Approximate values: calculated results with some random noise added.

According to approximate dielectric-dependent hybrid with spin–orbit coupling, the CBO (β-Al1.5In0.5O3 − β-Al0.5Ga1.5O3) for β-Al0.5Ga1.5O3/β-Al1.5In0.5O3 on β-Ga2O3(010) equals about 0.11 eV.
The entry for β-(AlxGa1−x)2O3 (x = 0.125)/β-Ga2O3, coherently strained to (−201)-oriented β-Al0.5Ga1.5O3 records the approximate dielectric-dependent hybrid with spin–orbit coupling CBO (β-Ga2O3 − β-Al0.25Ga1.75O3) as about -0.30 eV.
For AlxGa1−xAs (x = 0.6875)/InxGa1−xP (x = 0.6875), coherently strained to (110)-oriented GaAs, the CBO (In0.6875Ga0.3125P − Al0.6875Ga0.3125As) expected from approximate HSE06 with spin–orbit coupling is -0.18 eV.
In approximate HSE06 with spin–orbit coupling, the CBO (Si0.75Ge0.25 − Si0.90625Ge0.09375) associated with Si1−xGex (x = 0.09375)/Si1−xGex (x = 0.25), coherently strained to (001)-oriented Si0.25Ge0.75 is about 0.03 eV.
Checked the approximate HSE06 with spin–orbit coupling CBO (Ge − Si0.25Ge0.75) for Si1−xGex (x = 0.75)/Ge, coherently strained to (110)-oriented Si0.625Ge0.375 and got 0.0 eV.
Modelling AlAs1−xSbx (x = 0.625)/In0.125Al0.875As0.9375Sb0.0625, coherently strained to (001)-oriented InP with approximate HSE06 with spin–orbit coupling, one finds that the CBO (In0.125Al0.875As0.9375Sb0.0625 − AlAs0.375Sb0.625) is about -0.19 eV.
The CBO (AlSb − Zn0.0625Cd0.9375Se) that approximate HSE06 with spin–orbit coupling assigns to ZnxCd1−xSe (x = 0.0625)/AlSb, coherently strained to (110)-oriented GaSb (remark: this method failed a lab check: barrier for electrons) is about 1.52 eV.
Evaluating the CBO (LaAl0.75Y0.25O3 − AgTa0.5Nb0.5O3) for AgTaxNb1−xO3 (x = 0.5)/LaAlxY1−xO3 (x = 0.75), coherently strained to (001)-oriented LaAl0.75Y0.25O3 (remark: this method failed a lab check: barrier for electrons) with approximate dielectric-dependent hybrid with spin–orbit coupling gives 3.0 eV.
Using approximate HSE06 with spin–orbit coupling, we find that the CBO (Hg0.25Mg0.75S − Cd0.125Mg0.875S) for Cd0.125Mg0.875S/Hg0.25Mg0.75S on GaAs(001) is about -0.5 eV.
Turning to InAs1−xPx (x = 0.3125)/InxAl1−xAs (x = 0.75), coherently strained to (001)-oriented In0.8125Ga0.1875As, the approximate HSE06 with spin–orbit coupling CBO (In0.75Al0.25As − InAs0.6875P0.3125) amounts to 0.4 eV.
The approximate HSE06 with spin–orbit coupling prediction for the CBO (In0.1875Ga0.8125As − GaAs0.5625Sb0.4375) of GaAs1−xSbx (x = 0.4375)/InxGa1−xAs (x = 0.1875), coherently strained to (001)-oriented In0.1875Ga0.8125As is -0.31 eV.
Approximate HSE06 with spin–orbit coupling predicts the CBO (AlAs0.125Sb0.875 − GaSb) for GaSb/AlAs1−xSbx (x = 0.875), coherently strained to (001)-oriented GaSb to be about 0.39 eV.
According to approximate HSE06 with spin–orbit coupling, the CBO (Si0.9375Sn0.0625 − Si0.59375Ge0.40625) for Si0.59375Ge0.40625/Si0.9375Sn0.0625 on Si0.71875Ge0.28125(001) equals -0.08 eV.
For NaTaO3/KNbO3, coherently strained to (001)-oriented NaTaO3 (remark: this method failed a lab check: barrier for electrons), the approximate dielectric-dependent hybrid with spin–orbit coupling CBO (KNbO3 − NaTaO3) is -1.43 eV.
Modelling MgTe/InSb, coherently strained to (110)-oriented InSb (remark: this method failed a lab check: barrier for electrons) with approximate HSE06 with spin–orbit coupling, one finds that the CBO (InSb − MgTe) is -1.57 eV.
For the CBO (Al0.4375Ga0.5625As − AlAs) for AlAs/AlxGa1−xAs (x = 0.4375), coherently strained to (001)-oriented In0.1875Al0.8125As, the approximate HSE06 with spin–orbit coupling value is about -0.1 eV.
